single-layer Sb2Te3/Ru(10-11) by ML-r2SCAN+rVV10 with HSE06 band edges (remark: this method failed a lab check) => φBn -0.2 eV
single-layer SnS/Ni(100) by ML-r2SCAN+rVV10 with HSE06 band edges (remark: this method failed a lab check) => φBn 0.7 eV
single-layer GaSe/Mo(111) by ML-r2SCAN+rVV10 with HSE06 band edges (remark: this method failed a lab check) => φBn 1.2 eV
single-layer HfS2/As(01-12) by ML-r2SCAN+rVV10 with HSE06 band edges (remark: this method failed a lab check) => φBn 0.3 eV
single-layer BiOCl/1T-TaS2 by ML-r2SCAN+rVV10 with HSE06 band edges (remark: this method failed a lab check) => φBn 0.6 eV
single-layer ZrSe2/Mg(0001) by ML-r2SCAN+rVV10 with HSE06 band edges (remark: this method failed a lab check) => φBn 0.2 eV
monolayer GeS on PtTe2 by ML-r2SCAN+rVV10 with HSE06 band edges (remark: this method failed a lab check) => φBn 1.2 eV
single-layer MoSSe (Se side down)/MoSi2(110) by ML-r2SCAN+rVV10 with HSE06 band edges (remark: this method failed a lab check) => φBn 0.7 eV